ML-r2SCAN+rVV10 with HSE06 band edges predicts that bct In(110) deposited on orthorhombic Sb₂Se₃(100) (remark: this method failed a lab check) has an n-type SBH of 0.18 eV.